Approximate values from a learned model (not simulated directly).

When RuAl(110) deposited on Li2O(111) (antifluorite structure) is calculated with ML-r²SCAN+rVV10 (remark: this method failed a lab check), the work of separation is 0.73 J/m². When the In self-interstitial in In2STe (space group P3m1) (optimal growth conditions for forming the defect) is calculated with ML-r²SCAN+rVV10 with HSE06 band edges (remark: further charges may be stable), the formation energy with Fermi level in mid gap is 0.79 eV. We ran ML-r²SCAN+rVV10 on a WSe2(0001)/WP2(111) junction (remark: this method failed a lab check) and found that its work of separation is 0.47 J/m². We ran ML-r²SCAN on a NbPtSi contact on GaN(0001) and found that its interface energy is 1.96 J/m². We ran ML-r²SCAN on As3Bi2S2Se7Y7 (space group C2/m) and found that its mean electron mass is 0.36 m_e. We ran ML-r²SCAN on amorphous S69Sn22Zn9 oxide (remark: a learned potential made the glass) and found that its static dielectric constant is 7.49. When P63/mmc Nb2GaC(0001) on P42/mnm GeO2(100) is calculated with ML-r²SCAN+rVV10 with HSE06 band edges (remark: this method failed a lab check), the electron barrier is -0.05 eV. When a-Ge19Si63Te18 (at.%) is calculated with ML-r²SCAN+D3 (remark: a learned potential made the glass), the predicted gap without tail states is 1.42 eV. When Co10HfY (space group Pmmm) is calculated with ML-r²SCAN, the plasma frequency is 3.83 eV. When Ru(i) diffusion in Ru5SiTi (space group P4/mmm) (path: the easiest) is calculated with ML-r²SCAN on a learned potential's paths, the migration barrier is 0.60 eV. We ran an ML model of the study of adsorption in HSE06+D4 (starting from r²SCAN+rVV10's structures) on the (001) surface of RaAg2SnS4 (space group I-42m) and found that its adsorption energy of CO by HSE06+D4 is -0.36 eV. We ran ML-r²SCAN+rVV10 on a CaMgC2O6(10-14)/MgPSe3(0001) junction (remark: this method failed a lab check) and found that its work of separation is 0.28 J/m². When the interface of Al0.9375Ga0.0625As0.875P0.125 with GaAs (substrate: GaAs0.625Sb0.375(001)) is calculated with ML-HSE06 with spin–orbit coupling (remark: this method failed a lab check), the hole barrier from the first layer into the second is -0.58 eV. When an amorphous Ti0.7Hf0.3O2 gate dielectric on Si is calculated with ML-r²SCAN with hybrid band edges (remark: a learned potential made the glass; this method failed a lab check), the electron barrier is 0.28 eV. When a VPt gate electrode on amorphous HfO2 is calculated with ML-r²SCAN (remark: a learned potential made the glass), the unrelaxed work of separation is 2.96 J/m². When a neutral N vacancy in GeLaNNi (space group P4/nmm) (under nitrogen-rich conditions) is calculated with ML-r²SCAN, the defect formation energy is 2.11 eV.